Properties predicted by machine learning

Fr2GeCl6 [Fm-3m] was studied in ML-r²SCAN+rVV10 and r²SCAN, where its frequency of the strongest IR mode equals 290 cm⁻¹.

InPF$_6$ [R$\bar{3}$m] was studied in ML-r2SCAN, where its frequency of the strongest IR mode equals 796 cm⁻¹.

Within ML-r²SCAN+rVV10 and r²SCAN, KAuCl3 [I4/mmm] is found to have a frequency of the strongest IR mode of 265 cm⁻¹.

Within ML-r2SCAN, La2GeB2O8 [Pbcn] is found to have a frequency of the strongest IR mode of 924 cm⁻¹.